Approximate values from a learned model for materials that may not exist (not calculations).

With ML-HSE06 hybrid DFT, we obtain for triclinic Ta4NbGa2Bi4P in P1, #1 an estimated band gap of 0.00 eV.

With ML-HSE06 hybrid DFT, we obtain for cubic NbMgCuGa in F-43m, #216 an estimated band gap of 0.00 eV.

With ML-HSE06+D3, we obtain for monoclinic MgHg(OH)OCl in P2_1/m, #11 an estimated band gap of 3.29 eV.

With ML-HSE06 hybrid DFT, we obtain for Y3As2Te in Immm an estimated band gap of 0.00 eV.

Calculations on cubic RbKTl2Si2 in Fm-3m, #225 with ML-HSE06 hybrid DFT yield an estimated band gap of 0.30 eV.

Calculations on monoclinic Mg4Sc3Be2Ag3S12 in P2/m, #10 with ML-HSE06 hybrid DFT yield an estimated band gap of 2.24 eV.

With ML-HSE06 hybrid DFT, we obtain for Ca2PuN3 in Immm an estimated band gap of 1.38 eV.

With ML-DD-RSH-CAM with spin-orbit coupling, we obtain for Li2PbO3 in C2/c an estimated band gap of 3.55 eV.